| formula | symmetry | theory | elastic constant C13 [GPa] |
|---|---|---|---|
| Au6Pd2Re3Fe17 | P3m1, #156 | ML-DFT-r2SCAN | 120 |
| Ga3As4W2AuO20 | P3m1, #156 | ML-r2SCAN+U+rVV10 | 57 |
| VBaTlS4 | P2_1/m, #11 | ML-r2SCAN+rVV10 | 18 |
| Mg2TiCu | P4/mmm | ML-DFT-r2SCAN | 55 |
| IrMgSi4 | I4/mcm, #140 | ML-DFT-r2SCAN | 75 |
| Cu2LiO2 | Pnma, #62 | ML-DFT-r2SCAN | 64 |
| Sr6CaHfB6O18 | R-3, #148 | ML-DFT-r2SCAN | 50 |
| ScSr2BTe5 | Cmc2_1, #36 | ML-DFT-r2SCAN | 22 |
| BiSc2S | R-3m, #166 | ML-DFT-r2SCAN | 59 |
| LiMgHfB6 | P-6m2 | ML-DFT-r2SCAN | 16 |
| SnCu2CdZnS5 | I-42m, #121 | ML-DFT-r2SCAN | 64 |
| VGeS | P2_1/c, #14 | ML-DFT-r2SCAN | 55 |
| InYSr2 | P4mm, #99 | ML-DFT-r2SCAN | 17 |
| C11H14N4O7 | P-1, #2 | ML-r2SCAN+rVV10 | 15 |
| C10H2Ag4O8 | P21/c | ML-r2SCAN+rVV10 | 37 |
| Nb4CsO5F | P4/mmm, #123 | ML-DFT-r2SCAN | 61 |
| La2GeTe | P4/mmm, #123 | ML-r2SCAN+rVV10 | 25 |
| Ru2PdMo3Ga | P-6m2, #187 | ML-DFT-r2SCAN | 165 |
| Gd2Ra3O5I2 | I4/mmm, #139 | ML-DFT-r2SCAN | 24 |
| Sc2Mg3V | P4/mmm | ML-DFT-r2SCAN | 44 |
| Zn3InSr | I4mm, #107 | ML-DFT-r2SCAN | 44 |
| NiFeCa2Ba2O8 | Cmmm, #65 | ML-r2SCAN+U | 71 |
| PdNiSb | P4/nmm, #129 | ML-DFT-r2SCAN | 124 |
| Tl2TiO3 | P21/c | ML-r2SCAN+rVV10 | 19 |
| Cr2V | Fmmm, #69 | ML-DFT-r2SCAN | 45 |
| Ga3Al2O7 | I4/mmm | ML-DFT-r2SCAN | 129 |
| MgBi2Sr | Pmm2, #25 | ML-DFT-r2SCAN | 21 |
| RhCuGa6Ho3O18 | P-1, #2 | ML-DFT-r2SCAN | 119 |
| AuZnIrCa2 | P4/mmm, #123 | ML-DFT-r2SCAN | 36 |
| Sn2Ga2Mg5 | Cmce, #64 | ML-DFT-r2SCAN | 35 |
| Ga2CuSc2Ge | P-6m2, #187 | ML-DFT-r2SCAN | 55 |
| Rh3ZrMg2 | P4/mmm, #123 | ML-DFT-r2SCAN | 96 |